Surrogate-model predictions

{"formula": "film of YbIn(111) (Pm-3m) on GaN(10-10) (P63mc)", "xc": "ML-predicted r²SCAN+rVV10", "remark": "this method failed a lab check: work of separation", "work of separation (WoS) [J/m2]": 1.65}
{"formula": "Pbcm CaNb2O4(100) on F-43m GaAs(100)", "xc": "ML-predicted r²SCAN+rVV10", "work of separation (WoS) [J/m2]": 1.29}
{"formula": "P63/mmc Nb2AlC(0001) on I-42d ZnCN2(110)", "xc": "ML-predicted r²SCAN+rVV10", "remark": "this method failed a lab check: work of separation", "work of separation (WoS) [J/m2]": 1.92}
{"formula": "P63/mmc BaAgSb(10-10) on P-1 Mg2V2O7(001)", "xc": "ML-predicted r²SCAN+rVV10", "work of separation (WoS) [J/m2]": 0.67}
{"formula": "film of Cd(0001) (P63/mmc) on NbIr3(110) (Pm-3m)", "xc": "ML-predicted r²SCAN+rVV10", "work of separation (WoS) [J/m2]": 3.2}
{"formula": "film of PtCoO2(0001) (R-3m) on NiB(010) (Cmcm)", "xc": "ML-predicted r²SCAN+rVV10", "work of separation (WoS) [J/m2]": 4.77}
{"formula": "film of Cu3Au(100) (Pm-3m) on Nb4AlC3(0001) (P63/mmc)", "xc": "ML-predicted r²SCAN+rVV10", "work of separation (WoS) [J/m2]": 4.33}
{"formula": "film of Ti5Si3(0001) (P63/mcm) on Fe4N(100) (Pm-3m)", "xc": "ML-predicted r²SCAN+rVV10", "work of separation (WoS) [J/m2]": 4.4}
{"formula": "film of Mo2N(001) (I41/amd) on Rh(100) (Fm-3m)", "xc": "ML-predicted r²SCAN+rVV10", "work of separation (WoS) [J/m2]": 4.24}
{"formula": "P-31m Ta2N(0001) on R3m ZrCl2(0001)", "xc": "ML-predicted r²SCAN+rVV10", "remark": "this method failed a lab check: work of separation", "work of separation (WoS) [J/m2]": 0.27}
{"formula": "film of Bi4Se3(0001) (R-3m) on CoGa3(111) (P42/mnm)", "xc": "ML-predicted r²SCAN+rVV10", "work of separation (WoS) [J/m2]": 0.85}
{"formula": "film of VIr3(100) (Pm-3m) on CsPbBr3(100) (Pm-3m)", "xc": "ML-predicted r²SCAN+rVV10", "remark": "this method failed a lab check: work of separation", "work of separation (WoS) [J/m2]": 1.44}